Predictions of a model fitted to DFT for possibly hypothetical materials (not calculations).

BaNiF4 (Cmc2_1, No. 36); ML-r²SCAN+U; me*: 14 m₀
NiSeO3 (Pnma, No. 62); ML-r²SCAN+U; me*: 4 m₀
Tm(OH)2Cl (P2_1/m, No. 11); ML-r²SCAN+rVV10; me*: 1.0 m₀
PbAl2Ge2O8 (P2_1/c, No. 14); ML-r²SCAN+rVV10; me*: 0.9 m₀
AuCr3O8 (C2/m, No. 12); ML-r²SCAN+U+rVV10; me*: 3 m₀
BaCoO(AsO4) (P2_12_12_1, No. 19); ML-r²SCAN+U; me*: 6 m₀
Bi2BeTiO6 (Pm, No. 6); ML-r²SCAN+U; me*: 0.6 m₀
Mn2TiO4 (Pnma); ML-DFT (r2SCAN); me*: 1.4 m₀